Machine-learning estimates, not calculations

[ML-DFT-HSE06] beta-silicon nitride (P63/m, #176), complex formed by P replacing N and an interstitial vanadium atom (remark: shallow levels aren't counted): ε(3+/2+) − E_v = 0.13 eV
[ML-estimated HSE06] zinc-blende GaP, complex of an extra, interstitial chromium atom and a K_i interstitial (remark: shallow levels aren't counted): thermodynamic charge transition level (+2/+1) from the valence band = 0.95 eV
[ML-predicted HSE06] zinc-blende AlAs (F-43m), Ta-on-Al substitution as a nearest neighbour of Ti on the Al sublattice: binding energy of the +3 complex = -0.59 eV
[ML-predicted HSE06] corundum (Al2O3), nearest-neighbour configuration of O substituting for Al and Re at a site normally held by Al: association energy for O_Al(-3) + Re_Al(-1) → O_Al–Re_Al(-4) = 1.93 eV
[ML-r2SCAN] Ge (Fd-3m), -4 state of Sr substituting Ge and migrating via a Ge vacancy, diamond-cubic: hopping barrier for long-range diffusion = 2.17 eV
[ML-estimated HSE06] monoclinic HfO2, Mo_Hf-Ti_Hf pair (remark: shallow levels aren't counted): -2/-3 thermodynamic level (from VBM) = 5.52 eV
[ML-estimated HSE06] β-Ga2O3, Fe occupying one Ga site in the first coordination shell of substitutional Al on the Ga site: Fermi-level-dependent binding energy at the conduction band's bottom = 0.01 eV
[surrogate HSE06] α-quartz SiO2, Ga on O's site next to interstitial H: binding energy (positive if they attract) (Fermi level at the valence band's top) = -1.25 eV
[ML-predicted HSE06] c-In2O3, tantalum at an indium site next to a beryllium interstitial: binding energy for Ta_In(+2) + Be_i(+2) + e⁻ → Ta_In–Be_i(+3) = -1 eV
[ML-predicted HSE06] rutile SnO2, substitutional Mg on the Sn site with S on the O sublattice as its nearest neighbour: charge-conserving binding energy for Mg_Sn(-2) + S_O(0) → Mg_Sn–S_O(-2) = 0.45 eV
[ML-HSE06] 4H-SiC, Y_C-F_i pair: binding energy of the +3 complex = 1.59 eV
[surrogate HSE06] monoclinic ZrO2, As on Zr's site next to Y on Zr's site: neutral binding energy = 3.42 eV